A fitted model's guesses for known or invented materials.

ML-r2SCAN+rVV10 gives CuPd(110) on top of SnO(001) (remark: this method failed a lab check) a metal–substrate work of adhesion W$_{a}$ (not exceeding 2σ_metal) of 1.57 J m⁻². ML-r2SCAN+rVV10 predicts that Ru(0001) on top of Ru-terminated RuSi(111) (remark: this method failed a lab check) has a metal–substrate work of adhesion W$_{a}$ (not exceeding 2σ_metal) of 4.33 J m⁻². ML-r2SCAN+rVV10 predicts that Sb(0001) on PbO(001) (litharge structure) (remark: this method failed a lab check) has a metal–substrate work of adhesion W$_{a}$ (not exceeding 2σ_metal) of 0.283 J m⁻². ML-r2SCAN+rVV10 predicts that Ni(001) on top of Mo$_{2}$N(101) (remark: this method failed a lab check) has a metal–substrate work of adhesion W$_{a}$ (not exceeding 2σ_metal) of 3.91 J m⁻². ML-r2SCAN+rVV10 predicts that Pb(111) on top of BeO(10$\bar{1}$0) (remark: this method failed a lab check) has a metal–substrate work of adhesion W$_{a}$ (not exceeding 2σ_metal) of 0.348 J m⁻². ML-r2SCAN+rVV10 gives Ag(111) on top of Y$_{2}$O$_{3}$(110) (remark: this method failed a lab check) a metal–substrate work of adhesion W$_{a}$ (not exceeding 2σ_metal) of 0.89 J m⁻². ML-r2SCAN+rVV10 gives CoAl(110) on top of C-terminated MoC(0001) (remark: this method failed a lab check) a metal–substrate work of adhesion W$_{a}$ (not exceeding 2σ_metal) of 5.6 J m⁻². ML-r2SCAN+rVV10 gives Sc(0001) on top of LaPO$_{4}$(001) (remark: this method failed a lab check) a metal–substrate work of adhesion W$_{a}$ (not exceeding 2σ_metal) of 1.47 J m⁻².